Estimated by a model fitted to DFT

| formula | symmetry | case | functional | remark | result |
|---|---|---|---|---|---|
| GeO2 | P3121 | +2 state of C in interstitial configuration, α-quartz | ML-estimated HSE06 | - | kinetic barrier to long-range diffusion 1.41 eV |
| monoclinic HfO2 | - | nearest-neighbour pair of the Ta-on-Hf substitution and C on the Hf sublattice | ML-HSE06 | shallow levels aren't counted | E_C − ε(+3/+2) 5.45 eV |
| SiGe, ordered as zinc blende (the real alloy is random) | - | vacancy on the Si site beside a Pd_Si substitution | ML-estimated HSE06 | shallow levels aren't counted | ε(-1/-2) above the valence band maximum 0.68 eV |
| 3C-GaP | - | Mn_Ga-Li_i pair | ML-HSE06 | shallow levels aren't counted | (+1/0) level measured from the valence band maximum 0.23 eV |
| bulk 2H-WSe2 | - | Be_W substitution next to a vacant Se site | estimated HSE06 | - | binding energy of the 0 complex 1.48 eV |
| rhombohedral LaAlO3 | - | nearest-neighbor pair of a Ta_La substitution and a Na_Al substitution | ML-HSE06 | - | binding energy (positive if they attract) (Na_Al(-2) + Ta_La(+1) → Na_Al–Ta_La(-1)) 0.77 eV |
| wurtzite AlN | P63mc | tantalum atom occupying an aluminum site beside a Si_Al substitution | surrogate HSE06 | - | binding energy (positive if they attract) (Si_Al(+1) + Ta_Al(-1) → Si_Al–Ta_Al(0)) 0.95 eV |
| 2H-MoS2 | - | 1NN complex of the Nb-on-Mo substitution with Nb substituting for Mo | ML-predicted HSE06 | - | E_B (neutral) -0.53 eV |
| zinc-blende GaAs | - | V_Ga defect and one Sc atom in place of a host Ga atom side by side | surrogate HSE06 | - | pair binding energy (Sc_Ga(0) + v_Ga(0) → Sc_Ga–v_Ga(0)) 0.14 eV |
| θ-Al2O3 | C2/m | extra Be atom between lattice sites in the first coordination shell of a single La atom replacing Al | ML-HSE06 | - | binding energy (positive if they attract) (La_Al(0) + Be_i(0) → La_Al–Be_i(0)) 0.36 eV |
| bixbyite In2O3 | Ia-3 | complex of a Ca_In substitution and a vacancy on the O site | ML-predicted HSE06 | - | binding energy associated with Ca_In(-1) + v_O(+2) → Ca_In–v_O(+1) 1.02 eV |
| BAs | - | interstitially diffusing Hf in the +3 charge state, zinc-blende | ML-predicted r2SCAN | - | rate-limiting migration barrier 2.28 eV |
| 4H-SiC | - | F_C substitutional defect paired with O at a site normally held by Si at nearest-neighbour distance | ML-estimated HSE06 | shallow levels aren't counted | transition level above valence band (+1/0) 2.28 eV |
| tungstenite (WS2) | P63/mmc | one P atom in place of a host S atom with one Zr atom in place of a host W atom as its nearest neighbour | estimated HSE06 | shallow levels aren't counted | transition level below conduction band (-1/-2) 0.78 eV |
| β-Ga2O3 | - | V_Ga-Li_i pair | estimated HSE06 | shallow levels aren't counted | ε(0/-1) referenced to the valence band edge 1.33 eV |
| CdTe | F-43m | 0 state of Hf_Cd bound to a nearest-neighbour Cd vacancy, zinc-blende | ML-r2SCAN | - | migration energy 1.35 eV |